Surrogate-model predictions for real and hypothetical materials (not first-principles results)

Formula & Symmetry & Method & m_e* along c [m₀] \\
\hline
Ag2CuPSe4 & I-42m & ML-r2SCAN+rVV10 & 0.137 \\